Machine-learning estimates, not calculations

According to estimated r2SCAN+rVV10, Pm-3m YbIn(100) on I41/amd Mo2N(001) has a work of separation of 2.56 J/m².